Estimated by a model fitted to DFT

Calculations on Hf on O's site next to N on O's site in HfO2 (Pca21) with surrogate HSE06 yield a binding energy (positive if they attract) (Fermi level at the conduction band's bottom) of 0.09 eV.